formula  symmetry  system  method  remark  result
amorphous Zn-Ti-O (cation ratio Zn:Ti = 76:24)  -  -  ML-r2SCAN meta-GGA  a learned potential made the glass  static dielectric constant ε_0 16.8
amorphous Al38Si38Hf24 oxynitride with 48% N  -  -  ML-r2SCAN meta-GGA  a learned potential made the glass  static dielectric constant ε_0 11.5
LaCo12B6  R-3m  (02-21) surface  ML-r2SCAN meta-GGA  -  r²SCAN adsorption energy of Cl -2.21 eV
NbOs in contact with a-ZrO2  -  -  ML-r2SCAN meta-GGA  a learned potential made the glass; this method failed a lab check  effective work function 4.04 eV
InxAl1−xAs (x = 0.9375)/In0.1875Al0.8125As0.5Sb0.5 heterojunction, pseudomorphic on In0.75Al0.25As(001)  -  -  ML-HSE06 + SOC  this method failed a lab check  valence band offset ΔE_v (positive if lower in In0.1875Al0.8125As0.5Sb0.5) -0.01 eV
La0.5Bi0.5Al0.75Sc0.25O3/NaSbO3 heterojunction, pseudomorphic on SrHf0.5Ti0.5O3(001)  -  -  an ML model of a dielectric-dependent hybrid + SOC  this method failed a lab check  valence band offset ΔE_v (positive if lower in NaSbO3) 0.76 eV
Hf4LaN5  R-3m  (10-17) surface  ML-r2SCAN meta-GGA  -  surface energy γ 1.62 J/m²
Y4CuSb  P21/m  -  ML-r2SCAN meta-GGA  -  estimated energy gap 0.00 eV
orthorhombic LaN4Nb2  #63  (201) facet  ML-r2SCAN meta-GGA  -  r²SCAN adsorption energy of H -0.43 eV
W3Sb in contact with a-SiO2  -  -  ML-r2SCAN meta-GGA  a learned potential made the glass  work per unit area to separate the interface without relaxation 0.15 J/m²
monoclinic AuHfO5Sc  #14  -  ML-r2SCAN meta-GGA  -  static ε_r 16.6
NbZn3/InGaAs2(001) Schottky junction  -  -  ML-r2SCAN with HSE06 band edges  this method failed a lab check  electron barrier height -0.06 eV
amorphous SiAlBaON (28.2 at.% Si, 6.5 at.% Al, 3.4 at.% Ba, 46.4 at.% O and 15.5 at.% N)  -  -  ML-r2SCAN with HSE06's shift  a learned potential made the glass; this method failed a lab check  estimated optical band gap (Tauc) 5.56 eV
triclinic Ac8GaIn7S32Sr8  #2  -  ML-r2SCAN meta-GGA  -  estimated energy gap 2.57 eV
Te  P3121  I on Te's site  ML-HSE06 hybrid DFT  further charges may be stable  acceptor ionization energy (0/-) 0.62 eV
hexagonal vanadium(III) nitride (VN)  #187  (10-10) facet  an ML model of the study of adsorption in HSE06+D4 (starting from r2SCAN+rVV10's structures)  -  ΔE_O* (HSE06+D4) -1.75 eV
CaGe2P2  P63/mmc  -  ML-r2SCAN meta-GGA  -  electron effective mass m* 0.36 mₑ
AlxGa1−xAs (x = 0.25)/Ge1−xSnx (x = 0.0625) heterojunction, pseudomorphic on Ge(001)  -  -  ML-HSE06 + SOC  this method failed a lab check  conduction band offset ΔE_c (positive if lower in Al0.25Ga0.75As) -0.18 eV
monoclinic C8H6Te2  #9  -  ML-r2SCAN+rVV10  -  effective mass (holes) 2.65 mₑ
monoclinic AgCo3O8  #12  -  ML-r2SCAN+U and HSE06  -  static ε_r 11.5
SrLaPd3  Cmcm  -  ML-HSE06 hybrid DFT  -  estimated energy gap 0.00 eV
orthorhombic Cu8S6Sn  #31  -  ML-HSE06 hybrid DFT  -  estimated energy gap 1.35 eV
Sn(100) on GaPO4(01−12) (berlinite structure)  -  -  ML-r2SCAN+rVV10 with HSE06 band edges  -  electron barrier height 2.42 eV
I-doped hcp-Co at 800 K  -  -  ML-r2SCAN meta-GGA  -  grain boundary segregation free energy -1.14 eV